Surrogate-model predictions

When the first-neighbour pair formed by the Te-on-O substitution and the Ba-on-Hf substitution in monoclinic HfO2 in P21/c is calculated with surrogate HSE06, the binding energy in the neutral charge state is 3.25 eV.
We ran ML-predicted HSE06 on the Al_Si-Cl_C complex in 4H-SiC in P63mc and found that its binding energy at E_F = the valence band's top is 1.91 eV.